Surrogate-model predictions

tetragonal Ni$_{3}$P(101) on a hexagonal HfB$_{2}$(10$\bar{1}$1) substrate | surrogate r²SCAN+rVV10 | work of separation W$_{sep}$ 3.94 J/m²
Fe2P-type Pd$_{2}$Si(10$\bar{1}$0) on a β-Co(111) substrate | surrogate r²SCAN+rVV10 | work of separation W$_{sep}$ 3.4 J/m²
cubic CeO$_{2}$(111) on a wurtz-stannite Cu$_{2}$MgSiSe$_{4}$(010) substrate | surrogate r²SCAN+rVV10 | work of separation W$_{sep}$ 0.7 J/m²
cubic ScPt$_{3}$(111) on an anti-K2NiF4-type Ca$_{4}$Bi$_{2}$O(001) substrate | surrogate r²SCAN+rVV10 (remark: this method failed a lab check: work of separation) | work of separation W$_{sep}$ 1.68 J/m²
face-centered cubic Th(100) on an orthorhombic RuAs$_{2}$(010) substrate | surrogate r²SCAN+rVV10 (remark: this method failed a lab check: work of separation) | work of separation W$_{sep}$ 2.67 J/m²
NiAl(110)/scheelite-structured PbWO$_{4}$(101) interface | surrogate r²SCAN+rVV10 (remark: this method failed a lab check: a work of adhesion's change between two substrates) | work of separation W$_{sep}$ 0.7 J/m²
hexagonal MoTe$_{2}$(0001) on a rhombohedral B$_{6}$As(01$\bar{1}$2) substrate | surrogate r²SCAN+rVV10 | work of separation W$_{sep}$ 0.48 J/m²
rhombohedral CaCN$_{2}$(01$\bar{1}$2) on an orthorhombic GdAlO$_{3}$(100) substrate | surrogate r²SCAN+rVV10 | work of separation W$_{sep}$ 1.77 J/m²
cubic ThN(111) on a tetragonal TiGa$_{3}$(001) substrate | surrogate r²SCAN+rVV10 | work of separation W$_{sep}$ 3.17 J/m²
tetragonal W$_{2}$B(101) on a body-centered tetragonal Pa(110) substrate | surrogate r²SCAN+rVV10 | work of separation W$_{sep}$ 4.78 J/m²
P6/mmm NbAu2(11-20) on P6/mmm ZrB2(10-11) | surrogate r²SCAN+rVV10 | work of separation W$_{sep}$ 3.39 J/m²
4H SiC(0001)B on Pn-3m Cu2O(111) | surrogate r²SCAN+rVV10 | work of separation W$_{sep}$ 2.46 J/m²